Wherever a method is named below, the value is a machine-learned estimate of what it would give, not a calculation or measurement. Some random noise has been added.

The predicted capture energy (drop in energy on adding one neutral interstitial to the neutral cluster) for the dopant-decorated vacancy Ge3V in diamond cubic Si (Fd-3m) with an extra manganese atom between lattice sites attached, using ML-estimated HSE06, is 3.58 eV.
In the case of a Be atom occupying a Ge lattice site adjacent to a Cd atom occupying a Ge lattice site in zinc blende Si₀.₅Ge₀.₅ (ordered alloy), the complex binding energy (neutral pair from neutral constituents, positive means attraction) from ML-estimated HSE06 is 0.73 eV.
What does ML-estimated HSE06 give for the incremental interstitial binding energy of a vacancy with two C on neighbouring lattice sites in elemental silicon with the Zr_i defect attached (remark: all defects neutral)? 5.1 eV.
Here the pairing energy (neutral defects, positive means attraction) for the complex formed by substitutional magnesium and a silver interstitial defect (Mg(Ge)–Ag(i)) in diamond-cubic Ge is given by ML-estimated HSE06 as about 2.0 eV.
